Rough figures, taken from calculations and perturbed at random

[approximate DFT-HSE06] monoclinic HfO₂ (space group P2₁/c, no. 14), S-S pair (S_O–S_O) (remark: S_O–S_O(+6) may not be converged; the host may rearrange around S_O–S_O(+6); a level of S_O–S_O may be missing): binding energy (positive if they attract) (S_O(+2) + S_O(+4) → S_O–S_O(+6)) = 0.29 eV
[approximate DFT-HSE06] 4H-SiC, Si-C pair (Si_C–Cᵢ): binding energy (positive if they attract) (Fermi level at the conduction band's bottom) = 0.61 eV
[approximate DFT-HSE06] corundum (Al₂O₃), C-N pair (C_Al–N_O) (remark: C_Al–N_O(-6) can rearrange into a lower defect; C_Al–N_O(-6) has rearranged away from the named sites; some electrons of C_Al–N_O(-6) may be the host's own; C_Al–N_O(-6) may not be converged; the host may rearrange around C_Al–N_O(-6); the host may rearrange around C_Al(-3)): binding energy (positive if they attract) (C_Al(-3) + N_O(-1) + 2 e⁻ → C_Al–N_O(-6)) = -0.2 eV